Estimates, from a fitted model

For each compound: ML-estimated band gap [eV]; ML-estimated volume modulus [GPa]; ML-estimated thermal conductivity [W/(m K)]; ML-estimated high-frequency dielectric constant; ML-estimated Young modulus [gigapascals]
Zn₀.₉₆Hg₀.₀₄S, 3.3, 76, 6.9, 5.2, 85
GaO (gallium monoxide), 3.4, 100, 20.1, 3.9, 102
rhombohedral KMg₄As₃ (R3̄m), 1.5, 35, 3.39, 7.1, 52
MgGeP₂ (magnesium germanium phosphide), 2.1, 71, 21.5, 8, 87
TlPbI₀.₂₈Br₂.₇₂, 2.7, 19, 0.229, 5.5, 21.2
In₀.₄₉Bi₀.₅₁SeI, 1.6, 22, 0.455, 9, 28.3
Rb₀.₆Tl₀.₄Br, 3.8, 13, 0.470, 3.2, 16.9
Na₉CeTe₆, 1.9, 23, 1.08, 4.7, 30.7
Sn₀.₉₈Nd₀.₀₂O₂, 3.9, 210, 64, 3.9, 254
La0.84Nd0.16H3, 2.0, 68, 3.17, 8, 105
Cu₀.₇₇Zn₂.₂₃InS₄, 2.2, 69, 3.61, 5.7, 77
Li4.7Al0.3TeO6, 4.8, 90, 2.65, 3.0, 135
Nd2V2IO9, 3.3, 90, 2.27, 4.1, 94
Mo₂.₉₅Ir₀.₀₅O₁₀, 2.6, 42, 5.6, 5.6, 85
F-43m GaSb0.996O0.004, 0.64, 56, 23.6, 15, 80
C0.9O0.1, 2.1, 73, 36.1, 4.8, 140
Si₂CuS₂N₂, 1.8, 54, 6.7, 4.9, 85
In₄Pb₇Se₁₃, 0.63, 48, 0.68, 16, 57
Tl₁.₈Cs₀.₂TeI₆, 1.5, 15, 0.402, 6.9, 17.9
Cs₃Al₀.₉₅Sm₀.₀₅As₂, 1.3, 16, 0.56, 5.6, 18.1
Ca₆Sn₆O₂₄H₁₂, 4.6, 90, 4.68, 3.3, 116
RbCuBr3, 1.7, 15, 0.66, 3.9, 18.9
OsBiS, 0.59, 130, 6.3, 19, 200
Tl2ZnGeTe4, 0.74, 23, 0.53, 12, 29.2